Surrogate-model predictions

Crystal, Method, Remark, W_sep [J/m2]
face-centered cubic Al(111) deposited on hexagonal C(0001), ML-r2SCAN+rVV10, -, 0.25
hexagonal Ta4AlC3(0001) deposited on tetragonal Hf2Ge(211), ML-r2SCAN+rVV10, -, 4.37
cubic BaO(100) deposited on stannite-type Cu2CdGeTe4(001), ML-r2SCAN+rVV10, -, 0.65
Pm-3m YPt3(111) on Pm-3n V3Si(111), ML-r2SCAN+rVV10, -, 4.06
trigonal Ta2C(0001) deposited on β-TeO3(01-12), ML-r2SCAN+rVV10, this method failed a lab check: work of separation, 8.42
Fd-3m HfW2(111) on P63/mmc Re(10-10), ML-r2SCAN+rVV10, -, 6.37
P-3m1 Mg3Sb2(0001) on P6322 BaAl2O4(0001), ML-r2SCAN+rVV10, -, 1.63
hexagonal AuSn(0001) deposited on tetragonal CaMoO4(001), ML-r2SCAN+rVV10, this method failed a lab check: work of separation, 0.43
Pnnm NiSb2(101) on Fm-3m GeTe(100), ML-r2SCAN+rVV10, this method failed a lab check: work of separation, 0.71
cubic CdSe(100) deposited on tetragonal Bi2O2Se(101), ML-r2SCAN+rVV10, -, 0.75
orthorhombic MgGeN2(010) deposited on orthorhombic perovskite YScO3(100), ML-r2SCAN+rVV10, -, 1.69
cubic RbAu(110) deposited on tetragonal GeO2(110), ML-r2SCAN+rVV10, -, 0.66
Pm-3m AuZn(111) on Fm-3m NbN(100), ML-r2SCAN+rVV10, -, 1.62
hexagonal NbN(10-11) deposited on hexagonal WSe2(0001), ML-r2SCAN+rVV10, this method failed a lab check: work of separation, 1.45
Sr(001) on O-ended PtCoO2(01−11) (delafossite structure), ML-r2SCAN+rVV10, "this method has passed no lab check, and failed one on pairs that react", 2.84
B2 TbZn(100) deposited on monoclinic HfSe3(001), ML-r2SCAN+rVV10, this method failed a lab check: work of separation, 2.76